Surrogate-model predictions

Formula	Functional	Remark	Work of separation [J m⁻²]
tetragonal CdSnAs2(110) deposited on hexagonal CdSe(11-20)	ML-predicted r2SCAN+rVV10	-	0.47
orthorhombic PtGe2(010) deposited on hexagonal NbAu2(10-11)	ML-predicted r2SCAN+rVV10	-	2.5
cubic Na2Te(110) deposited on cubic GeTe(110)	ML-predicted r2SCAN+rVV10	-	0.39
Mg(0001)–WB(110) (α-MoB type) interface	ML-predicted r2SCAN+rVV10	this method has passed no lab check, and failed one on pairs that react	2.45
cubic Cu(100) deposited on tetragonal CdZnTe2(100) [zincblende (110)]	ML-predicted r2SCAN+rVV10	this method failed a lab check: work of separation	1.29
orthorhombic Sr3Sn2O7(100) deposited on cubic LiZnP(110)	ML-predicted r2SCAN+rVV10	-	0.78
NiAl(110)–TiSi(001) (FeB type) interface	ML-predicted r2SCAN+rVV10	this method has passed no lab check, and failed one on pairs that react	2.83
cubic Ba3SnO(111) deposited on hexagonal Cd(0001)	ML-predicted r2SCAN+rVV10	-	1.3
hexagonal NiSb(10-10) deposited on hexagonal WC(10-11)	ML-predicted r2SCAN+rVV10	-	2.48
P21/c Ca3WO6(010) on Pm-3m RbAu(110)	ML-predicted r2SCAN+rVV10	-	0.86
Fm-3m Au(111) on P-3m1 Pr2O2S(01-11)	ML-predicted r2SCAN+rVV10	this method failed a lab check: work of separation	0.89
hexagonal YCu5(11-21) deposited on cubic TiN(100)	ML-predicted r2SCAN+rVV10	-	1.84